compound & symmetry & system & functional & remark & result \\
\hline
Gd$_2$Mn$_8$Al$_{16}$CuAg$_8$ & Cmm2, no. 35 & - & ML-DFT (r2SCAN) & - & rigidity modulus 57 GPa \\
TiN (001)/WB (112) & - & - & ML-r²SCAN+rVV10 & this method failed a lab check & interfacial cleavage energy 2.13 J m-2 \\
spinel MgY$_2$Se$_4$ & - & Ca interstitial, growth conditions most conducive to defect formation & ML-r²SCAN with HSE06 band edges & further charges may be stable & defect formation energy with E$_F$ halfway between the VBM and CBM -0.23 eV \\
Nb6C3N & R3 & C and N on each other's sites, charge: 0 & ML-DFT (r2SCAN) & - & formation energy of a close antisite pair -0.10 eV \\
La2P4O13 & C2/c & F on O's site, in the growth that favours it most & ML-r²SCAN with HSE06 band edges & further charges may be stable & defect formation energy with E$_F$ halfway between the VBM and CBM 1.01 eV \\
melt-quenched amorphous HfO$_2$-La$_2$O$_3$-ZrO$_2$ (24.2 mol% La$_2$O$_3$ and 5 mol% ZrO$_2$, balance HfO$_2$) & - & - & ML-r²SCAN with HSE06's shift & a learned potential made the glass; this method failed a lab check & estimated Tauc optical gap 5.43 eV \\
single-layer WSe$_2$ channel with an amorphous ZrO$_2$ dielectric & - & - & ML-r²SCAN with hybrid band edges & a learned potential made the glass; this method failed a lab check & conduction band offset (barrier for electrons) 1.04 eV \\
Li$_2$NbWC$_3$ & Immm, no. 71 & - & ML-DFT (r2SCAN) & - & rigidity modulus 137 GPa \\
TaRh$_3$C & Pm$\bar{3}$m, no. 221 & - & ML-DFT (r2SCAN) & - & bare plasma frequency ω$_{pl}$ 3.43 eV \\
Ru2ZnB & P21/m & - & ML-r²SCAN, quasi-harmonic to first order & - & r²SCAN orientation-averaged coefficient of linear thermal expansion at 300 K 8.3 ×10⁻⁶ K⁻¹ \\
Co$_2$CuSnGe & P$\bar{6}$m2, no. 187 & - & ML-DFT (r2SCAN) & - & resistivity ρ at 300 K 15.6 μΩ cm \\
CsAg$_2$SbO$_4$ & I$\bar{4}$2m, no. 121 & - & ML-DFT (r2SCAN) & - & hole effective mass 1.28 m0 \\